Predictions of a model fitted to DFT for real and hypothetical materials

Calculations on amorphous W55Si45 oxynitride with 49% N with ML-DFT-r2SCAN (remark: a learned potential made the glass) yield a total dielectric constant (electronic + ionic) of 12.
With ML-DFT-r2SCAN, we obtain for glassy Al<sub>18.4</sub>Hf<sub>12.4</sub>Y<sub>6.8</sub>O<sub>62.5</sub> (remark: a learned potential made the glass) a total dielectric constant (electronic + ionic) of 14.
Calculations on glassy La<sub>28.4</sub>Y<sub>11.6</sub>O<sub>60</sub> with ML-DFT-r2SCAN (remark: a learned potential made the glass) yield a total dielectric constant (electronic + ionic) of 24.
Calculations on glassy Si<sub>18.7</sub>Ta<sub>10.1</sub>Hf<sub>2.8</sub>O<sub>68.4</sub> with ML-DFT-r2SCAN (remark: a learned potential made the glass) yield a total dielectric constant (electronic + ionic) of 7.5.
With ML-DFT-r2SCAN, we obtain for amorphous Ti54P46 oxide (remark: a learned potential made the glass) a total dielectric constant (electronic + ionic) of 13.
With ML-DFT-r2SCAN, we obtain for glassy Ge<sub>19.1</sub>Zr<sub>9.7</sub>Bi<sub>3.1</sub>Zn<sub>2.8</sub>O<sub>65.2</sub> (remark: a learned potential made the glass) a total dielectric constant (electronic + ionic) of 12.
With ML-DFT-r2SCAN, we obtain for glassy NbC (atomic ratio Nb:C = 7:93, 3.483 g/cm3) (remark: a learned potential made the glass) a total dielectric constant (electronic + ionic) of 11.
Calculations on glassy Zn–Mg–B–Al–O–N (30.7 at.% Zn, 6.4 at.% Mg, 6.4 at.% B, 5.9 at.% Al, 40.4 at.% O and 10.1 at.% N) with ML-DFT-r2SCAN (remark: a learned potential made the glass) yield a total dielectric constant (electronic + ionic) of 11.
With ML-DFT-r2SCAN, we obtain for glassy W–B–Si–O–N (17.6 at.% W, 10.5 at.% B, 5.8 at.% Si, 38.4 at.% O and 27.8 at.% N) (remark: a learned potential made the glass) a total dielectric constant (electronic + ionic) of 11.
Calculations on glassy HfN (atomic ratio Hf:N = 61:39, 2.342 g/cm3) with ML-DFT-r2SCAN (remark: a learned potential made the glass) yield a total dielectric constant (electronic + ionic) of 17.
With ML-DFT-r2SCAN, we obtain for glassy Zr–Lu–Y–Al–O–N (25.9 at.% Zr, 8.1 at.% Lu, 2.7 at.% Y, 1.9 at.% Al, 41.7 at.% O and 19.6 at.% N) (remark: a learned potential made the glass) a total dielectric constant (electronic + ionic) of 24.
Calculations on glassy Hf–Sc–Si–O–N (34.3 at.% Hf, 3.5 at.% Sc, 1.2 at.% Si, 30.5 at.% O and 30.5 at.% N) with ML-DFT-r2SCAN (remark: a learned potential made the glass) yield a total dielectric constant (electronic + ionic) of 24.
With ML-DFT-r2SCAN, we obtain for glassy Nb<sub>20.9</sub>P<sub>5.3</sub>Al<sub>3.2</sub>O<sub>70.5</sub> (remark: a learned potential made the glass) a total dielectric constant (electronic + ionic) of 16.
Calculations on amorphous Ta43Mg37Te20 oxide with ML-DFT-r2SCAN (remark: a learned potential made the glass) yield a total dielectric constant (electronic + ionic) of 16.
Calculations on amorphous Ge42Sb5Se53 with ML-DFT-r2SCAN (remark: a learned potential made the glass) yield a total dielectric constant (electronic + ionic) of 19.
With ML-DFT-r2SCAN, we obtain for glassy Sn<sub>30.4</sub>In<sub>1.4</sub>Al<sub>1</sub>Zn<sub>1.4</sub>O<sub>65.8</sub> (remark: a learned potential made the glass) a total dielectric constant (electronic + ionic) of 15.
Calculations on glassy GeSbSeS (atomic ratio Ge:Sb:Se:S = 20:23:25:32) with ML-DFT-r2SCAN (remark: a learned potential made the glass) yield a total dielectric constant (electronic + ionic) of 16.
Calculations on glassy In<sub>14.2</sub>Sn<sub>12.7</sub>Ga<sub>10.5</sub>O<sub>62.5</sub> with ML-DFT-r2SCAN (remark: a learned potential made the glass) yield a total dielectric constant (electronic + ionic) of 15.
Calculations on glassy Te<sub>15.7</sub>Hf<sub>8.3</sub>Ta<sub>8</sub>O<sub>68</sub> with ML-DFT-r2SCAN (remark: a learned potential made the glass) yield a total dielectric constant (electronic + ionic) of 18.
With ML-DFT-r2SCAN, we obtain for glassy Hf<sub>16.9</sub>Al<sub>15.8</sub>Zr<sub>3.2</sub>O<sub>64</sub> (remark: a learned potential made the glass) a total dielectric constant (electronic + ionic) of 15.
With ML-DFT-r2SCAN, we obtain for amorphous Sb39C33La28 oxide (remark: a learned potential made the glass) a total dielectric constant (electronic + ionic) of 15.
With ML-DFT-r2SCAN, we obtain for glassy GeAsSe (atomic ratio Ge:As:Se = 4:23:73) (remark: a learned potential made the glass) a total dielectric constant (electronic + ionic) of 10.
Calculations on glassy Zr–Y–O–N (33.9 at.% Zr, 1.4 at.% Y, 54.4 at.% O and 10.4 at.% N) with ML-DFT-r2SCAN (remark: a learned potential made the glass) yield a total dielectric constant (electronic + ionic) of 26.
Calculations on amorphous Al64Si16Hf11Zr9 oxynitride with 35% N with ML-DFT-r2SCAN (remark: a learned potential made the glass) yield a total dielectric constant (electronic + ionic) of 12.